# Values estimated by a neural network for known or invented materials

[ML-DFT-HSE06] ZnMgHfO₄ in R3̄: predicted band gap = 5.29 eV
[ML-DFT-HSE06] Sr6Pb12(OH)4S15Br2 in Cm: predicted band gap = 1.84 eV
[ML-DFT-HSE06] Sr₂NiPaO₆ in C2/m: predicted band gap = 2.02 eV
[ML-DFT-HSE06] Pb₅SnO₈ in P2₁2₁2: predicted band gap = 2.48 eV
[ML-DD-r2SCANH with spin-orbit coupling] AgMg₂LuS₄ in Pmn2₁: predicted band gap = 4.37 eV
[ML-DFT-HSE06] ZnBe₃O₄ in P6₃mc: predicted band gap = 6.33 eV
[ML-DFT-HSE06] Nd₄O₅Te in I4̄m2 (remark: 4f levels left out): predicted band gap = 2.27 eV
[ML-DFT-HSE06] Ba₃Sr₃Sb₂P₂ in C222₁: predicted band gap = 1.48 eV